La₂Ti₄Tl₆CuNi₃O₂₄(1-12) slab (space group #1), from the bulk band edges; ML-HSE06 hybrid DFT; IP: 6.70 eV
GaGe₃O₉(100) slab (space group #14), from the bulk band edges; ML-HSE06 hybrid DFT; IP: 8.82 eV